Surrogate-model predictions

| Formula | Method | Remark | W_sep [J m-2] |
|---|---|---|---|
| Nb6C5(021)/Na(110) | ML-estimated r2SCAN+rVV10 | - | 1.3 |
| NbGa3(001)/cubic GeTe(100) | ML-estimated r2SCAN+rVV10 | this method failed a lab check: work of separation | 1.4 |